We used a machine-learned model to estimate what the named method would give for every value below; these are not calculations or measurements. Some random noise has been added.

In the case of boron at an interstitial site trapped by a complex of one vacancy and two Ga on adjoining lattice sites in diamond cubic Si (Fd-3m) (remark: all defects neutral), the binding energy of the added interstitial from ML-predicted hybrid DFT (HSE06) is 5.6 eV.
Next is one sulfur atom in an interstitial position held at a vacant site bordered by four Be in substitutional positions in diamond cubic Si (remark: all defects neutral), where ML-predicted hybrid DFT (HSE06) puts the interstitial-to-cluster binding energy at 5.7 eV.
Using ML-predicted hybrid DFT (HSE06), we find that the total cluster binding energy for a monovacancy with two Te and one C substituted in its first shell in α-germanium (remark: all defects neutral) is about 5.12 eV.
ML-predicted hybrid DFT (HSE06) predicts the incremental interstitial binding energy for an extra oxygen atom between lattice sites added to a vacant site bordered by two Ga in substitutional positions in diamond-cubic germanium (Fd-3m) (remark: all defects neutral) to be 2.5 eV.
Note on boron occupying one Ge site located at the Ge(111)/CuSe2 boundary (remark: an idealized interface): segregation energy (negative when the best interface site is more stable than a site inside the semiconductor) with ML-predicted DFT (r2SCAN) is -0.9 eV.
For the complex formed by a substitutional nickel impurity and a substitutional niobium impurity in diamond-cubic Ge (Fd-3m), ML-predicted hybrid DFT (HSE06) gives the E_bind for neutral pair from neutral constituents (energy cost of separating the pair) as 1.9 eV.
The ML-predicted DFT (r2SCAN) interfacial work of separation (both surfaces relaxed, impurity retained by the one that binds it more strongly) for an interface holding carbon at an areal density of 3.7 nm^-2 between Au(111) and SnO2(101) (remark: not checked against measurements) is about 0.12 J/m2.
At the ML-predicted r²SCAN+rVV10 level, the interfacial work of separation (both surfaces relaxed, impurity retained by the one that binds it more strongly) for Al3Sc(111) on IrO2(110) with 1.7e14 atoms/cm² of chlorine trapped beneath the film (remark: this method has passed no lab check, and failed one on pairs that react) is 3.2 J/m2.
Within ML-predicted hybrid DFT (HSE06), the binding energy (positive if they attract) (between neutral defects) for a Moᵢ-Te_As pair in GaAs comes to about 0.4 eV.
In the case of hydrogen replacing arsenic adjacent to an interstitial molybdenum atom in AlAs, the binding energy of the complex (> 0 is attractive) for neutral pair from neutral constituents from ML-predicted hybrid DFT (HSE06) is 2.1 eV.
The ML-predicted hybrid DFT (HSE06) functional places the binding energy (positive if they attract) (between neutral defects) for a Ba_Si-V_Hf pair in zircon-type hafnium silicate at 4.6 eV.
Using ML-predicted DFT (r2SCAN), we find that the interfacial work of separation (both surfaces relaxed, impurity retained by the one that binds it more strongly) for the interface between CuAu(101) and Ta2C(01-11) containing carbon at a dose of 3.8e14 cm^-2 (remark: not checked against measurements) is 2.31 J/m2.
Note that the ML-predicted hybrid DFT (HSE06) E_bind for neutral pair from neutral constituents (> 0 is attractive) for As on Ge's site next to Hf on Ge's site in zinc-blende SiGe (F-43m, an ordered alloy) is 0.9 eV.
Modelling the F_i defect located at the Si(001)/Be5Au (relaxed from COD 1510596) boundary (remark: an idealized interface) with ML-predicted DFT (r2SCAN), one finds that the bulk-to-interface segregation energy is -2.3 eV.
